Estimates, from a fitted model

# ML-estimated band gap [eV]; ML-estimated Debye temperature [K]; ML-estimated bulk modulus [gigapascals]; ML-estimated static dielectric constant
NiCSO: 2.1 260 25 6.3
Cs2NaBiBr3.5I2.5: 2.2 120 14 10.6
Na2ZrTeO6: 3.6 580 140 23.0
H24C40Se0.01S1.99: 1.7 290 12 4.40
AgPt2S4: 0.8 210 90 14.5
Sr6CdO8: 4.1 390 100 12.3
monoclinic Lu1.2Gd0.8SiO5 [P21/c]: 6.5 410 140 11.9
Rb3NaV2S12: 1.7 210 19 7.8
RbBi0.8Sc0.2BP2HO9: 4.3 370 47 11.4
Eu4P2O: 0.71 250 58 22.4
La6Zr3W2N6O13: 2.5 410 140 30.8
Mg0.01Zn0.99AlCrO4: 3.6 660 200 9.2
CrCsLiO4: 2.7 250 24 6.7
Ni0.1Pd0.9Pb0.94O2: 1.2 230 75 23.7
NaTmZr2Se6: 1.4 200 36 22.0
Ga0.95In0.05N: 3.1 610 190 10.0